Predictions of a model fitted to DFT for known or invented materials:

At the ML-r²SCAN+rVV10 with HSE06 band edges level, Fm-3m ZrB12(111) on R-3c Ba3W2O9(01-12) (remark: this method failed a lab check) shows an electron barrier of 1.10 eV.
According to ML-r²SCAN+rVV10, PbGa2SnGeS4 (space group P1) (remark: without LO-TO splitting) has a highest zone-center phonon frequency of 342 cm-1.
At the ML-DFT-HSE06 level, Ra4Ce2PtPbO12 (space group Cc) shows an estimated band gap of 3.02 eV.
At the ML-r²SCAN+rVV10 level, a Bi2Y3Te(101) slab (space group I4/m) shows a work function of 3.18 eV.